Estimates from a network trained on simulations for known or invented materials:

| Compound | Space group | Theory | Result |
|---|---|---|---|
| Ti2Ir3Si4 | Cmce | ML-r2SCAN | lowest plasma frequency 2.20 eV |
| intermetallic MoRh4Cu2 | Cmmm | ML-r2SCAN | sunlight absorbed by an opaque piece 26.2 % |